crystal & space group & functional & predicted VBM–CBM gap [eV] \\
\hline
cubic Co₂TcO₆ & Fm3̄m, No. 225 & ML-HSE06 hybrid DFT & 0.05 \\
hexagonal UCdSiAg₅Te₄S₄ & P6mm, No. 183 & ML-DD-r²SCANH with spin-orbit coupling & 1.03 \\
orthorhombic Y₂O₂(ZrO₃) & Cmcm, No. 63 & ML-HSE06 hybrid DFT & 5.88 \\
Pd3CuGa4 & P4/mmm & ML-HSE06 hybrid DFT & 0.00 \\
triclinic GdSi₂TaV₈O₂₈ & P1̄, No. 2 & ML-HSE06 hybrid DFT & 3.69 \\
tetragonal Be₅Y₈Pb₄O₂₁ & I4/m, No. 87 & ML-HSE06 hybrid DFT & 3.49 \\
rhombohedral CsK(BF₄)₂ & R3̄m, No. 166 & ML-HSE06 hybrid DFT & 10.04 \\
rhombohedral IrScO₃ & R3m, No. 160 & ML-HSE06 hybrid DFT & 3.17 \\
orthorhombic LaSc₃S₆ & Pnma, No. 62 & ML-HSE06+D3 & 1.86 \\
Na2AgAlAs2 & I4132 & ML-HSE06 hybrid DFT & 1.18 \\
orthorhombic LiPtInO₄ & Imma, No. 74 & ML-HSE06 hybrid DFT & 3.26 \\
rhombohedral MgFe₃SbO₈ & R3̄, No. 148 & ML-HSE06 hybrid DFT & 3.48 \\
triclinic Mn₃BeAs₈C₄ & P1̄, No. 2 & ML-HSE06 hybrid DFT & 0.00 \\
monoclinic CrV₃MoO₁₂ & C2, No. 5 & ML-GW (G₀W₀@r²SCAN) & 2.74 \\
monoclinic Ac₃Fe₃TaMo₂O₁₄ & Cm, No. 8 & ML-PBE0 & 2.09 \\
RhZrMoO6 & P42nm & ML-HSE06 hybrid DFT & 1.58 \\
triclinic C₁₂H₁₉AsCl₂N₂ & P1̄, No. 2 & ML-HSE06 hybrid DFT & 4.16 \\
tetragonal Sr₂Ca₂Sb₂Se & I4/mmm, No. 139 & ML-HSE06 hybrid DFT & 1.30 \\
monoclinic TaY₂S₆ & C2/m, No. 12 & ML-HSE06 hybrid DFT & 0.00 \\
tetragonal La₂Zr₃Nb₅Au₅ & P4/nmm, No. 129 & ML-HSE06 hybrid DFT & 0.00 \\
orthorhombic Cu₄S₃Br & Pmn2₁, No. 31 & ML-HSE06 hybrid DFT & 0.00 \\
VGaCu3Si7S3O30 & P21/c & ML-HSE06 hybrid DFT & 3.88 \\
orthorhombic Li₂CrRhF₈ & Cmmm, No. 65 & ML-HSE06 hybrid DFT & 3.61 \\
BaTeF & P4/nmm & ML-HSE06 hybrid DFT & 0.00 \\
tetragonal Mg₅Mn₃Cr₂Si₃Ge₂O₂₅ & I4̄2m, No. 121 & ML-HSE06 hybrid DFT & 2.61 \\
monoclinic K₂AgAlSbAs & C2/m, No. 12 & ML-HSE06 hybrid DFT & 1.11 \\
cubic Cu₂CoSn & F4̄3m, No. 216 & ML-HSE06 hybrid DFT & 0.00 \\
monoclinic Ba₂CeCu₂S₅ & C2/m, No. 12 & ML-HSE06 hybrid DFT & 1.21 \\
triclinic Ce₃(BSe₃)S₃ & P1̄, No. 2 & ML-HSE06 hybrid DFT & 2.11 \\
tetragonal Zr₂Te & I4/mmm, No. 139 & ML-HSE06 hybrid DFT & 0.00 \\
tetragonal LiAg₄Cd₁₀Ga₅S₂₀ & I4̄, No. 82 & ML-HSE06 hybrid DFT & 2.17 \\
monoclinic LiMg₃AlH₄F₁₄ & C2, No. 5 & ML-G0W0 with spin-orbit coupling & 11.26 \\